Estimated by a model fitted to DFT

| formula | symmetry | system | functional | remark | result |
|---|---|---|---|---|---|
| YOF | R-3m | interstitial N diffusion, rhombohedral, q = +3 | ML-estimated r2SCAN | - | migration barrier 1.19 eV |
| monoclinic HfO2 | P21/c | Mg on Hf's site next to Mo on Hf's site | ML-HSE06 | shallow levels aren't counted | charge-state transition level (1−/2−) referenced to the VBM 3.76 eV |